# Values estimated by a neural network for known or invented materials (not calculations)

ML-r2SCAN+rVV10 and r2SCAN run on AgZn2YTe4 in Cmc21, No. 36 finished: hydrostatic d coefficient magnitude = 0.75 pC/N